Compound  Space group  System  Method  Remark  Result
melt-quenched amorphous 69TiO2-31SiO2 (mol%)  -  -  ML-r²SCAN with HSE06's shift  a learned potential made the glass; this method failed a lab check  predicted Tauc gap 4.27 eV
orthorhombic GaO (gallium monoxide)  Imm2  -  ML-DFT-HSE06  -  electronic permittivity 3.93
hexagonal Ca3NbO  P63/mmc  -  ML-DFT-r2SCAN  -  bulk modulus 43.7 GPa
monoclinic Pu2Si2O7  Cm  -  ML-DFT-r2SCAN  without LO-TO splitting  highest zone-center phonon frequency 1009 cm⁻¹
orthorhombic La3GaTe6(1 1 1) slab  Cmc21  -  ML-r²SCAN+rVV10  -  surface energy 0.51 J/m²
amorphous SiO2/HfO2 with an oxide layer of 75% Ca and 25% Th  -  -  ML-DFT-r2SCAN  a learned potential made the glass; this method failed a lab check; the HfO2 is largely crystalline  threshold shift -0.771 V
PtBi2  Pbca  -  ML-r²SCAN+rVV10  -  bulk modulus 97 GPa
tetragonal LiAgAl2Te4  I-4  neutral silver vacancy, Ag-rich limit  ML-r²SCAN+rVV10  -  formation energy 0.91 eV
tetragonal Ni4AlSi  I4/mmm  -  ML-DFT-r2SCAN  -  bulk modulus 205 GPa
Mg2UHgO6  Immm  -  ML-r²SCAN0  -  static dielectric constant 12.8
cubic Ga3S4  Fd-3m  -  ML-DFT-r2SCAN  -  predicted band gap 0.00 eV
Y2Mg8Zn11Pt  Cm  -  ML-DFT-r2SCAN  -  mean linear thermal expansion at 300 K 18.2 ppm/K